Machine-learning estimates, not calculations

1. HfO2 [Pca21], nearest-neighbor Ni_i–Re_Hf pair: ML-HSE06 E_bind (energy cost of separating the pair) for Re_Hf[5-] + Ni_i[2-] → (Re_Hf-Ni_i)[7-] 0 eV
2. 4H-SiC, nearest-neighbor C_i–I_Si pair: estimated HSE06 (remark: shallow levels aren't counted) (0/-) defect level above the top of the valence band 2.43 eV